Estimates, from a fitted model

For each compound: ML-estimated thermal conductivity k [W/(m K)]; ML-estimated formation enthalpy [eV/atom]; ML-estimated bulk modulus K [GPa]
K0.16Rb0.84I: 1.22 -1.7 11
Fe3NaRbS4: 1.99 -0.9 30
NiC2I6: 1.61 0.18 12
Mg0.3Mn1.7V2O7: 2.78 -2.4 100
IrBr2.76Cl0.24 (C2/m, No. 12): 1.80 -0.45 24
I6Li2Tc: 0.77 -0.73 16
Yb2PbBa2O6: 2.12 -3.1 100
Mn2InTaO6: 3.51 -2.4 160
BCuOSe: 3.10 -1.0 61
TlCsI2 (I4/mcm, No. 140): 0.352 -1.2 11
Co3Zr3Sb4: 6.1 -0.70 120
Zn2SrF6: 2.60 -3.2 69
YNaSe2: 3.12 -1.9 41
ScNO3 (R-3c, No. 167): 3.98 -1.8 72
NiLiP: 17.5 -0.68 90
CoZnZr: 12.9 -0.36 120
Er1.9Sm0.1Ru2O7: 3.25 -2.5 200
FeMg2Si2P5: 3.95 -0.52 90
LaSi3O7Cl: 2.56 -3.2 80
KB5.04Br0.63: 10.8 -0.43 90
Be3Sn: 45.2 0.09 90
Hf0.88Ti0.12IrSb: 4.97 -1.0 160
Bi4MnZrMgS10: 0.77 -0.8 51
AlHfTe3 (R-3, No. 148): 1.48 -0.8 32